- cubic Ni(110)/tetragonal CuInS$_{2}$(101): ML-r2SCAN+rVV10 (remark: this method failed a lab check) work of separation 2.31 J/m²
- KCsSe$_{2}$O$_{7}$ in No. 1: ML-DFT (r2SCAN) hole mass 20.2 m_e
- InPt$_{2}$Y (001) surface in No. 115: ML-DFT (PBEsol) work function 4.18 eV
- Si/GaAs0.875Sb0.125 on Si0.5Ge0.5(001): ML-HSE06 + spin-orbit coupling (remark: this method failed a lab check) electron barrier from the first layer into the second 0.56 eV
- a-Hf$_{0.61}$In$_{0.24}$Zn$_{0.15}$O$_{1.73}$: ML-DFT (r2SCAN) (remark: a learned potential made the glass) static dielectric constant 18.1
- InMgS$_{2}$ in No. 164: ML-r2SCAN+rVV10 energy of formation -1.11 eV per atom
- SnAu$_{3}$Sr$_{2}$ (010) surface in No. 44: ML-DFT (r2SCAN) adsorption energy of COOH by r2SCAN -1.52 eV
- a-Ge$_{0.26}$Te$_{0.15}$Se$_{0.37}$S$_{0.22}$: ML-DFT (r2SCAN) (remark: a learned potential made the glass) static dielectric constant 8.8
- MgCsIBr$_{2}$ in No. 63: ML-r2SCAN+rVV10 hole mass 1.87 m_e
- orthorhombic CaB$_{2}$O$_{4}$(001)/cubic InSb(110): ML-r2SCAN+rVV10 with HSE06 band edges valence offset (film less substrate) -3.38 eV
- ordered Ba$_{0.5}$Sr$_{0.5}$Pd$_{5}$ in No. 47: ML-DFT (r2SCAN) bulk modulus 116 GPa
- ordered Al$_{1.5}$In$_{0.5}$SiAg$_{5}$ in No. 139: ML-DFT (r2SCAN) predicted band gap 0.00 eV
- In$_{2}$TeN in No. 122: ML-r2SCAN+rVV10 predicted band gap 0.00 eV
- Al$_{5}$Zr$_{3}$ (001) surface in No. 63: ML-DFT (r2SCAN) surface energy 1.72 J/m²
- Na2InPuBr6 in R3, Na migration by the interstitial mechanism, charge: 1, path: the easiest: ML-HSE06 on a learned potential's paths migration barrier 0.33 eV
- amorphous SiO2/HfO2 with an oxide layer of 75% Sr and 25% Ag: ML-DFT (r2SCAN) (remark: a learned potential made the glass; this method failed a lab check; the HfO2 is largely crystalline) threshold shift -1.247 V
- ScGa$_{2}$Te$_{14}$Pd$_{7}$ in No. 14: ML-DFT (r2SCAN) mean linear thermal expansion at 300 K 10.6 ppm/K
- β-Al$_{0.5}$In$_{0.25}$Ga$_{1.25}$O$_{3}$/β-Al$_{0.75}$In$_{0.25}$GaO$_{3}$, pseudomorphic on β-Al$_{0.5}$Ga$_{1.5}$O$_{3}$(001): an ML model of a dielectric-dependent hybrid + spin-orbit coupling (remark: this method failed a lab check) electron barrier from the first layer into the second 0.25 eV
- PdFeYGe$_{2}$ (110) surface in No. 156: ML-DFT (r2SCAN) work function 3.95 eV
- Sn(100) on La2SiO5(100) (X1 oxyorthosilicate structure): ML-r2SCAN+rVV10 (remark: this method failed a lab check) work of separation 0.70 J/m²
- amorphous Si67Ba22Zr11 oxynitride with 63% N: ML-DFT (r2SCAN) (remark: a learned potential made the glass) static dielectric constant 11.6
- InMgON in No. 29: ML-hybrid DFT (HSE06) predicted band gap 1.97 eV
- GdGaO3 in Pnma, interstitial O: ML-r2SCAN with HSE06 band edges (remark: further charges may be stable) transition level above valence band (+1/0) 0.96 eV
- SnBeK$_{2}$Se$_{4}$ in No. 121: ML-DFT (r2SCAN) static permittivity 8.5
- a-BSiAlO$_{x}$N$_{y}$ (B:Si:Al = 38:32:30, O:N = 38:62): ML-r2SCAN with HSE06's shift (remark: a learned potential made the glass; this method failed a lab check) predicted Tauc gap 4.77 eV
- LaKSb$_{2}$O$_{7}$ in No. 123: ML-DFT (r2SCAN) electronic permittivity 3.71
- Ga$_{0.9}$Ta$_{0.1}$O$_{1.6}$ on a GaN substrate: ML-r2SCAN with hybrid band edges (remark: a learned potential made the glass; this method failed a lab check) electron barrier 0.66 eV
- Li5Mg3GeN5 in P1: ML-DFT (r2SCAN) predicted band gap 2.68 eV
- ordered PaCuSn$_{1.75}$Ge$_{0.25}$S$_{5}$ in No. 15: ML-DFT (r2SCAN) bulk modulus 38.3 GPa
- SrCeO3 in R-3: ML-DFT (r2SCAN) energy of formation -3.42 eV per atom
- In$_{0.5625}$Ga$_{0.4375}$As$_{0.1875}$P$_{0.75}$Sb$_{0.0625}$/Al$_{0.0625}$Ga$_{0.9375}$As$_{0.75}$P$_{0.25}$, pseudomorphic on In$_{0.375}$Ga$_{0.625}$P(001): ML-HSE06 + spin-orbit coupling (remark: this method failed a lab check) hole barrier from the first layer into the second 0.10 eV
- bilayer NbFeSe3: ML-r2SCAN+rVV10 (remark: this method failed a lab check) work of separation 0.325 J/m²